- Fe41Mn37P22 glass: ML-DFT (r2SCAN) (remark: a learned potential made the glass) formation energy -0.14 eV/atom
- amorphous Er2Si2Se7 on 4H-SiC: ML-r2SCAN with hybrid band edges (remark: a learned potential made the glass; this method failed a lab check; 4f levels left out) electron barrier 0.75 eV
- InAu3 [#221], Vac_In⁰, In-rich: ML-DFT (r2SCAN) defect formation energy 0.41 eV
- In0.75Al0.25As0.875Sb0.125/Al0.6875Ga0.3125Sb heterojunction grown on GaSb(001): ML-HSE06 + SOC (remark: this method failed a lab check) electron barrier from the first layer into the second 1.10 eV